Learned estimates of DFT results for materials that may not exist (not first-principles results)

Calculations on In2GaAlN4 in C2/m with ML-DFT-r2SCAN yield a mean electron mass of 0.164 m_e.

With ML-r2SCAN+rVV10, we obtain for MgHg2Te2S in Cmc2_1 a mean electron mass of 0.096 m_e.

Calculations on YBiHgO4 in C2/m with ML-DFT-r2SCAN yield a mean electron mass of 0.95 m_e.

With ML-r2SCAN+rVV10, we obtain for ScHBr2 in P6_3/mmc a mean electron mass of 2.25 m_e.

With ML-r2SCAN+rVV10, we obtain for TlGaSe2 in C2/c a mean electron mass of 0.36 m_e.

Calculations on Ge16H13TiO5 in P-1 with ML-r2SCAN+rVV10 yield a mean electron mass of 1.47 m_e.

Calculations on K6CoF8 in R-3m with ML-r2SCAN+U yield a mean electron mass of 4.2 m_e.

With ML-r2SCAN+rVV10, we obtain for ThSe3 in P21/m a mean electron mass of 0.55 m_e.